Values estimated by a neural network for possibly hypothetical materials.

ML-HSE run on (031)-oriented orthorhombic bismuth(III) fluoride surface, from the bulk band edges finished: IP = 8.77 eV
ML-r2SCAN+U run on (100)-oriented monoclinic Mg₃MnO₂(YO₃)₂ surface (C2/m), from the bulk band edges finished: IP = 5.88 eV
ML-r2SCAN+rVV10 run on SrBr2 (P-3m1), (10-12) surface, from the bulk band edges finished: IP = 7.18 eV
ML-HSE run on (112)-oriented tetragonal samarium oxysulfide surface (I4/mmm), from the bulk band edges (remark: 4f levels left out) finished: IP = 5.25 eV
ML-r2SCAN+rVV10 run on (010)-oriented monoclinic ordered Sn₀.₅Ge₀.₅Se surface (P2₁/c), from the bulk band edges finished: IP = 4.88 eV
ML-r2SCAN+rVV10 run on (12-1)-oriented monoclinic Ra₅SiO₄Br₆ surface (C2/c), from the bulk band edges finished: IP = 5.51 eV
ML-HSE run on Sr2O(SO4) (C2/m), (10-1) surface, from the bulk band edges finished: IP = 5.95 eV
ML-HSE run on (100)-oriented orthorhombic Ca₃InP₃ surface (Pnma), from the bulk band edges finished: IP = 3.53 eV
ML-r²SCAN run on (01-12)-oriented rhombohedral RuPdF₆ surface (R-3), from the bulk band edges finished: IP = 7.22 eV
ML-HSE run on (021)-oriented orthorhombic disilver sulfide surface (Cmcm), from the bulk band edges finished: IP = 6.07 eV
ML-HSE run on BaTe (Fm-3m), (210) surface, from the bulk band edges finished: IP = 4.78 eV
ML-r²SCAN run on (211)-oriented cubic Ag₂TaSbO₆ surface (P23), from the bulk band edges finished: IP = 6.74 eV